# Values estimated by a neural network for materials that may not exist (not simulated directly)

Within ML-DFT-r2SCAN, Ru2Eu2O7 (Fd-3m) is found to have a compressional wave velocity of 6.37 km s⁻¹. Within ML-DFT-r2SCAN, NaCu4Th (F-43m) is found to have a compressional wave velocity of 3.99 km s⁻¹. Fe10GaIn2Ta8Ho (Amm2) was studied in ML-DFT-r2SCAN, where its compressional wave velocity equals 4.66 km s⁻¹. Sn3Mg3Y4La2N12 (C2/c) was studied in ML-DFT-r2SCAN, where its compressional wave velocity equals 6.63 km s⁻¹. Within ML-DFT-r2SCAN, Ag4TlCs (P6_3/mmc) is found to have a compressional wave velocity of 2.51 km s⁻¹. Ru2AgLa3 (P4/mmm) was studied in ML-DFT-r2SCAN, where its compressional wave velocity equals 3.37 km s⁻¹. Within ML-r²SCAN+rVV10, Er2Pa2GaTe2 (Cm) is found to have a compressional wave velocity of 3.64 km s⁻¹. Sr4ZnAgS8 (F-43m) was studied in ML-DFT-r2SCAN, where its compressional wave velocity equals 4.42 km s⁻¹. CsPd2 (P63/mmc) was studied in ML-DFT-r2SCAN, where its compressional wave velocity equals 2.99 km s⁻¹. ordered Ba0.25Ca0.75Pd (P-1) was studied in ML-r²SCAN+rVV10, where its compressional wave velocity equals 3.55 km s⁻¹. Within ML-DFT-r2SCAN, Ta4CoSi3 (Pm) is found to have a compressional wave velocity of 5.63 km s⁻¹. In6Cr6Sc (Immm) was studied in ML-DFT-r2SCAN, where its compressional wave velocity equals 4.48 km s⁻¹.